crystal  symmetry  system  functional  remark  result
LiCoAs2O7  C2  (001) surface  ML-r2SCAN+U  -  E_vac − E_VBM 7.70 eV
ZnZrO3  Pca21, orthorhombic  -  ML-TASK  -  estimated E_gap 4.65 eV
C20H14  P21  -  ML-DFT (r2SCAN)  -  bulk elastic modulus 9.8 GPa
NiGaSn  Pnma, orthorhombic  (001) surface plane  ML-DFT (r2SCAN)  -  vacuum work function 4.41 eV
Zn2GaO2N  Cmc21, orthorhombic  Cu_i defect, at the chemical potential limit most favorable to the defect  ML-r2SCAN with HSE06 band edges  further charges may be stable  energy of defect formation with the Fermi level at the gap centre 2.76 eV
Pnma Ca2Ge(100) on Pbca ZnAs(010)  -  -  ML-r2SCAN+rVV10 with HSE06 band edges  -  VBO (Ca2Ge relative to ZnAs) 0.39 eV
NbVZn4Pt2  P4/mmm  (111) surface  ML-DFT (r2SCAN)  -  vacuum work function 4.32 eV
monolayer TiS3 on Hf(0001)  -  -  ML-r2SCAN+rVV10  -  rigid work of separation 6.54 J m⁻²